ML-r2SCAN gives ScPaMoO6 (space group P-31c) a shear modulus μ of 77 GPa.

ML-r2SCAN gives melt-quenched amorphous Se-Ge-As (19 at.% Ge and 10 at.% As, balance Se) (remark: a learned potential made the glass) a static k value of 8.3.

ML-r2SCAN gives a neutral Se vacancy in NiPdSe2 (space group Pmna) (Se-rich) a defect formation enthalpy ΔHf of 2.89 eV.

ML-DD-RSH-CAM predicts that a missing P atom in CaGeP2 (space group I-42d, No. 122) (remark: further charges may be stable) has a (0/1+) defect level above the top of the valence band of 0.74 eV.